Predictions of a model fitted to DFT for materials that may not exist (not simulated directly)

When Y2Zr3Sc4O15 (space group C2) is calculated with ML-DFT (r2SCAN), the predicted a<sub>V</sub> (lowest direct gap) is -1.2 eV.
When Ba<sub>3</sub>B<sub>2</sub>O<sub>6</sub> (space group C2/m, No. 12) is calculated with ML-r2SCAN+rVV10, the predicted a<sub>V</sub> (lowest direct gap) is -2.9 eV.
We ran ML-r2SCAN+U+rVV10 on Zr(N2H5)2(SO4)2 (space group P-1) and found that its predicted a<sub>V</sub> (lowest direct gap) is -0.4 eV.
We ran ML-DFT (r2SCAN) on Ba<sub>2</sub>YHP<sub>4</sub>O<sub>14</sub> (space group P-1, No. 2) and found that its predicted a<sub>V</sub> (lowest direct gap) is -5.0 eV.
We ran ML-r2SCAN+U on BaTi<sub>6</sub>W<sub>2</sub>S<sub>4</sub>O<sub>26</sub> (space group P-42c, No. 112) and found that its predicted a<sub>V</sub> (lowest direct gap) is -0.2 eV.
We ran ML-r2SCAN+U on SrP<sub>2</sub>O<sub>4</sub> (space group P1, No. 1) and found that its predicted a<sub>V</sub> (lowest direct gap) is 0.7 eV.
We ran ML-r2SCAN+rVV10 on TlSr<sub>2</sub>Cl<sub>5</sub> (space group P2<sub>1</sub>/c, No. 14) and found that its predicted a<sub>V</sub> (lowest direct gap) is 1.9 eV.
We ran ML-DFT (r2SCAN) on Cd<sub>2</sub>Si<sub>3</sub>O<sub>8</sub> (space group C2/m, No. 12) and found that its predicted a<sub>V</sub> (lowest direct gap) is -7.2 eV.
When GaCo<sub>2</sub>NiAg<sub>5</sub>F<sub>20</sub> (space group Pmc2<sub>1</sub>, No. 26) is calculated with ML-r2SCAN+U, the predicted a<sub>V</sub> (lowest direct gap) is 0.6 eV.
When Ni<sub>4</sub>Ta<sub>2</sub>O<sub>9</sub> (space group Pbcn, No. 60) is calculated with ML-r2SCAN+U, the predicted a<sub>V</sub> (lowest direct gap) is 0.8 eV.
When CH<sub>3</sub>LiN<sub>2</sub>O (space group P2<sub>1</sub>2<sub>1</sub>2<sub>1</sub>, No. 19) is calculated with ML-r2SCAN+rVV10, the predicted a<sub>V</sub> (lowest direct gap) is -2.5 eV.
We ran ML-r2SCAN+U on Tl<sub>4</sub>Ni<sub>7</sub>(AsO<sub>4</sub>)<sub>6</sub> (space group Cm, No. 8) and found that its predicted a<sub>V</sub> (lowest direct gap) is 0.6 eV.
We ran ML-DFT (r2SCAN) on ZnMo<sub>2</sub>O<sub>7</sub> (space group Pa-3, No. 205) and found that its predicted a<sub>V</sub> (lowest direct gap) is 0.7 eV.
When MoMg2Te2Se6 (space group P-1) is calculated with ML-r2SCAN+rVV10, the predicted a<sub>V</sub> (lowest direct gap) is 1.0 eV.
When Na2AgPS4 (space group P21) is calculated with ML-DFT (r2SCAN), the predicted a<sub>V</sub> (lowest direct gap) is 0.6 eV.
We ran ML-r2SCAN+rVV10 on C<sub>8</sub>H<sub>12</sub>HgAs<sub>2</sub>S<sub>2</sub> (space group C2/c, No. 15) and found that its predicted a<sub>V</sub> (lowest direct gap) is 0.9 eV.
When CuFeV<sub>4</sub>O<sub>12</sub> (space group C2, No. 5) is calculated with ML-r2SCAN+U, the predicted a<sub>V</sub> (lowest direct gap) is 0.1 eV.
When Cs<sub>5</sub>AuO<sub>2</sub>(CO<sub>3</sub>) (space group Pmm2, No. 25) is calculated with ML-r2SCAN+rVV10, the predicted a<sub>V</sub> (lowest direct gap) is -0.6 eV.
We ran ML-r2SCAN+rVV10 on Mg<sub>6</sub>Cd<sub>6</sub>Hg<sub>3</sub>Mo<sub>14</sub>Pt<sub>2</sub>Se<sub>47</sub> (space group I-4m2, No. 119) and found that its predicted a<sub>V</sub> (lowest direct gap) is 0.0 eV.
We ran ML-DFT (r2SCAN) on Rb2RuBr6 (space group P42/mnm) and found that its predicted a<sub>V</sub> (lowest direct gap) is 0.5 eV.
When Ba<sub>2</sub>DyAlS<sub>5</sub> (space group Cmc2<sub>1</sub>, No. 36) is calculated with ML-r2SCAN+rVV10 (remark: 4f levels left out), the predicted a<sub>V</sub> (lowest direct gap) is 2.3 eV.
When BaTi<sub>4</sub>O<sub>8</sub> (space group P-1, No. 2) is calculated with ML-r2SCAN+U, the predicted a<sub>V</sub> (lowest direct gap) is 2.4 eV.
When Si<sub>4</sub>H<sub>10</sub>PtClN<sub>2</sub> (space group C2/m, No. 12) is calculated with ML-r2SCAN+rVV10, the predicted a<sub>V</sub> (lowest direct gap) is 1.4 eV.
When C<sub>8</sub>H<sub>6</sub>BrI<sub>3</sub>O (space group Pca2<sub>1</sub>, No. 29) is calculated with ML-r2SCAN+rVV10, the predicted a<sub>V</sub> (lowest direct gap) is 0.9 eV.
We ran ML-DFT (r2SCAN) on ZnTe<sub>2</sub> (space group Pa-3, No. 205) and found that its predicted a<sub>V</sub> (lowest direct gap) is 0.8 eV.
When K6H2ClF3 (space group C2/m) is calculated with ML-DFT (r2SCAN), the predicted a<sub>V</sub> (lowest direct gap) is -2.8 eV.
When TlFeBi$_2$O$_6$ (space group R3) is calculated with ML-r2SCAN+U, the predicted a<sub>V</sub> (lowest direct gap) is 0.1 eV.
We ran ML-r2SCAN+rVV10 on Ag<sub>2</sub>InAlSe<sub>4</sub> (space group I-4, No. 82) and found that its predicted a<sub>V</sub> (lowest direct gap) is -2.1 eV.
When CeHg<sub>2</sub>F<sub>8</sub> (space group I-42m, No. 121) is calculated with ML-DFT (r2SCAN), the predicted a<sub>V</sub> (lowest direct gap) is 0.0 eV.
We ran ML-DFT (r2SCAN) on Zn<sub>6</sub>PdO<sub>8</sub> (space group Fm-3m, No. 225) and found that its predicted a<sub>V</sub> (lowest direct gap) is -0.6 eV.
We ran ML-r2SCAN+rVV10 on Ag<sub>2</sub>ZrSe<sub>3</sub> (space group C2/m, No. 12) and found that its predicted a<sub>V</sub> (lowest direct gap) is 1.5 eV.